Surrogate-model predictions for known or invented materials:

ML-r2SCAN+rVV10 and r2SCAN run on Rb3SbS3 (P213) finished: largest longitudinal d = 2.3 pC/N
ML-r2SCAN+rVV10 and r2SCAN run on Fr2Be4HgSe2S4 (P-6m2) finished: largest longitudinal d = 1.9 pC/N
ML-r2SCAN+rVV10 and r2SCAN run on AgCrGeS4 (I-4, No. 82) finished: largest longitudinal d = 3.9 pC/N
ML-r²SCAN run on SrB5O7Cl3 (Cmc21, No. 36) finished: largest longitudinal d = 4.0 pC/N
ML-r²SCAN run on SmAlS3 (Pna21, No. 33) finished: largest longitudinal d = 5.6 pC/N
ML-r2SCAN+rVV10 and r2SCAN run on SrMgTe4 (Pm) finished: largest longitudinal d = 8.5 pC/N
ML-r²SCAN run on Cu2MgSiS4 (C2221, No. 20) finished: largest longitudinal d = 2.9 pC/N
ML-r2SCAN+rVV10 and r2SCAN run on ordered Mg0.2Zn0.8S (P3m1, No. 156) finished: largest longitudinal d = 4.1 pC/N